Estimates for ideal, clean interfaces

Calculations on Cr (110) bonded to MoSi2 (110) (molybdenum disilicide structure) with ML-estimated r2SCAN+rVV10 (remark: this method has passed no lab check, and failed one on pairs that react) yield a work of separation of 4.5 J/m². Calculations on CuAl (001) on Cr (100) with ML-estimated r2SCAN+rVV10 yield a work of separation of 3.4 J/m². With ML-estimated r2SCAN+rVV10, we obtain for PtSn (10-10) on MgV2O6 (10-1) (remark: this method failed a lab check: work of separation) a work of separation of 0.6 J/m². With ML-estimated r2SCAN+rVV10, we obtain for AlInP2 (100) [zincblende (110)] on Ca3SiO (001) a work of separation of 1.3 J/m². With ML-estimated r2SCAN+rVV10, we obtain for R-3 Pd20Te7(01-12) on Pnma Ir2Si(100) a work of separation of 3.3 J/m². Calculations on Ti6O (0001) on Pd3Sn (111) with ML-estimated r2SCAN+rVV10 yield a work of separation of 4.6 J/m². Calculations on In (101) on BaCu2O2 (100) with ML-estimated r2SCAN+rVV10 (remark: this method failed a lab check: work of separation) yield a work of separation of 1 J/m². With ML-estimated r2SCAN+rVV10, we obtain for tetragonal MoO2 (100) on Nb (110) a work of separation of 3.4 J/m². With ML-estimated r2SCAN+rVV10, we obtain for NbFeSb (100) on Cu2HgSiTe4 (001) a work of separation of 2.3 J/m². Calculations on R-3 CrBr3(0001) on F-43m SiC(111)B with ML-estimated r2SCAN+rVV10 yield a work of separation of 0.7 J/m². Calculations on Pm-3m Pd3Sn(100) on I41/amd Mo2N(101) with ML-estimated r2SCAN+rVV10 yield a work of separation of 4.2 J/m². With ML-estimated r2SCAN+rVV10, we obtain for Pnma YScO3(001) on Pm-3m KZnF3(110) a work of separation of 2.3 J/m².